However they are worded, all statements below give machine-learned estimates of the named method's results, not calculations or measurements. Some random noise has been added.

With the ML-estimated r²SCAN functional, the impurity-modified work of separation for an overlayer of In(101) on Hf-ended SrHfO$_{3}$(101) (orthorhombic perovskite structure) with 11.3 Cl atoms per square nanometre at the buried interface (remark: not checked against measurements) works out to 0.4 J/m^2.
For the work of separation after relaxation for Au(111)/YVO$_{4}$(100) (zircon structure) with Cl at a coverage of 1/3 ML between film and substrate (remark: this method failed a lab check: a work of adhesion's change between two substrates), the ML-estimated r2SCAN+rVV10 value is 0.5 J/m^2.
In the ML-estimated r²SCAN description of an interface holding S at a coverage of 0.58 ML between Ga(010) and ZrO$_{2}$(110) (polar orthorhombic hafnia structure) (remark: not checked against measurements), the relaxed work of separation is 1.1 J/m^2.
ML-estimated r²SCAN relaxed work of adhesion for ZrO$_{2}$(111) (baddeleyite structure) covered first with 9.1e14 atoms/cm² of O and then with Ir(111) (remark: not checked against measurements): 0.2 J/m^2.
Result for the Bi(0001)/W-ended WC(0001) (tungsten carbide structure) junction incorporating 12.0 atoms of N per square nanometre (remark: this method has passed no lab check, and failed one on pairs that react), ML-estimated r2SCAN+rVV10 level, relaxed work of separation (impurity left on the energetically preferred surface): 1.0 J/m^2.
Within the ML-estimated r²SCAN approximation, the work of separation (relaxed separated slabs minus the joined interface, per unit area, with the impurity on its preferred side) for the Pt(001)/PtCoO$_{2}$(01$\bar{1}$2) (delafossite structure) stack with 1.0e15 atoms/cm² of F between the layers (remark: not checked against measurements) takes the value about 1.7 J/m^2.
Based on ML-estimated r²SCAN, the relaxed interfacial work of separation for W(110) bonded to C-ended W$_{2}$C(110) (ζ-Fe2N structure) with S at an areal density of 13.8 nm^-2 in between (remark: not checked against measurements) is estimated at 1.01 J/m^2.
Estimated relaxed film-substrate work of separation for the Mg(0001)/Ti-ended Ti$_{2}$GaC(0001) (211 MAX structure) interface after the addition of a sheet density of 1.2e15 F atoms per cm² (remark: not checked against measurements) (ML-estimated r²SCAN): 0.10 J/m^2.
This section concerns Ti(0001) on TiB(210) (FeB structure) with 6.0 B atoms per square nanometre between them (remark: this method has passed no lab check, and failed one on pairs that react), whose relaxed work of separation in ML-estimated r2SCAN+rVV10 is about 5.1 J/m^2.
With the ML-estimated r2SCAN+rVV10 functional, the relaxed work of separation (cost per unit area of detaching the film, with the impurity on the more favourable face) for In(101) in contact with VC(001) (rock salt structure) across an interface containing 5.8 atoms/nm² of N (remark: this method has passed no lab check, and failed one on pairs that react) works out to 1.3 J/m^2.
Turning to Mo(110) on NbB(010) (CrB structure) with Mn at an areal density of 13.2 nm^-2 between them (remark: not checked against measurements), the ML-estimated r²SCAN film-substrate work of separation (including relaxation, with the impurity remaining on the surface where it is more stable) amounts to about 5.24 J/m^2.
Result for the W(110)-on-Pd$_{2}$Si(11$\bar{2}$1) (Fe2P structure) interface carrying H impurities at 1.0e15 cm⁻² (remark: not checked against measurements), ML-estimated r²SCAN level, relaxed film-substrate work of separation: about 1.51 J/m^2.
The ML-estimated r2SCAN+rVV10 value of the relaxed adhesion energy (work per area to split the interface, minimized over which surface keeps the impurity) for Pb(111) bonded to La$_{2}$SiO$_{5}$(100) (X1 oxyorthosilicate structure) with an amount of C equivalent to 1.30 ML in between (remark: this method failed a lab check: a work of adhesion's change between two substrates) is 0.4 J/m^2.
In ML-estimated r²SCAN, the relaxed work of separation (impurity left on the energetically preferred surface) associated with YVO$_{4}$(100) (zircon structure) coated with Re(0001), with an amount of Cl equivalent to 1/2 ML at the boundary (remark: not checked against measurements) is 0.1 J/m^2.
The table lists the ML-estimated r2SCAN+rVV10 relaxed interfacial work of separation for the Sr(111)/Ta-ended Ta$_{2}$N(10$\bar{1}$1) (ε-Fe2N structure) boundary decorated with Si impurities at 1.1e15 cm⁻² (remark: this method has passed no lab check, and failed one on pairs that react) as about 2.4 J/m^2.
